Machine-learning estimates, not calculations

ML-predicted r²SCAN gives diffusion of interstitial antimony in ZnSe [#216] (zinc-blende, triply positive) a migration barrier of 1.13 eV.

surrogate r²SCAN gives v_F-mediated I_F diffusion in CaF2 [#225] (fluorite-type, singly positive) a migration barrier of 2.04 eV.

estimated HSE predicts that v_O-mediated C_O diffusion in ZrO2 [#137] (tetragonal, doubly positive) has a migration barrier of 1.64 eV.

estimated r²SCAN gives diffusion of interstitial rhenium in GaAs [#216] (zinc-blende, singly positive) a migration barrier of 1.15 eV.